According to ML-HSE06, Sn vacancy in Li3Sn2Ge3P6 in I-43m (remark: further charges may be stable) has an ε(0/1-) − Ev of 0.10 eV.
At the ML-HSE06 level, magnesium orthostannate in P4_2/ncm shows a static relative permittivity of 8.5.
At the ML-r²SCAN with HSE06 band edges level, Fe3Ga on GaAs(001) (remark: this method failed a lab check) shows an electron barrier height of 0.63 eV.
According to ML-r²SCAN+U, WMn2ZnO6 in R3 (temp. 300 K) has a lattice thermal conductivity without isotope scattering of 2.76 W/(m·K).
At the ML-PBEsol level, Y4In2Sb2Rh18N in C2/m shows an electron-phonon resistivity at 300 K of 56 μΩ cm.
At the ML-HSE06 + spin-orbit coupling level, the AlxGa1−xAs (x = 0.9375)/In0.125Al0.4375Ga0.4375P heterojunction on a (001) Si substrate (remark: this method failed a lab check) shows a ΔEc (second layer relative to the first layer) of 0.08 eV.
At the ML-r2SCAN level, a (11-20)-oriented surface of CuHf4Zr3 in R-3m shows a surface formation energy of 1.78 J/m2.
According to ML-r²SCAN+rVV10, SnCa7Sb14Te28Se2 in Cmcm has an average lattice thermal conductivity κL at 300 K without isotope scattering (Boltzmann transport equation, r2SCAN) of 0.67 W/(m·K).
According to ML-r²SCAN+rVV10, the (110) surface of Cs2GeAs2 in Ibam has a surface formation energy of 0.23 J/m2.
According to ML-r²SCAN+rVV10, the NbTe4I bilayer (remark: this method failed a lab check) has a separation work of 0.284 J/m2.
According to ML-r2SCAN, amorphous SiO2/HfO2 with an oxide layer of 75% P and 25% Nb (remark: a learned potential made the glass; this method failed a lab check; the HfO2 is largely crystalline) has a change in threshold voltage of -0.473 V.
According to ML-r2SCAN, ordered MgHf0.5Ti0.5N2 in R3m has a hole effective mass mh* of 0.69 mₑ.
According to ML-r2SCAN, TbSbSe3 in R3m has an optical permittivity ε_opt of 11.4.
At the ML-HSE06 level, NaInGe2Cl6F6 in C2/c shows an optical permittivity ε_opt of 2.33.
At the ML-r2SCAN level, amorphous Hf70Al30 oxynitride with 51% N (remark: a learned potential made the glass) shows a static dielectric constant of 20.6.
At the ML-r²SCAN with hybrid band edges level, Ge with an a-MgHfO3 overlayer (remark: a learned potential made the glass; this method failed a lab check) shows a ΔEc (insulator relative to the semiconductor) of 2.82 eV.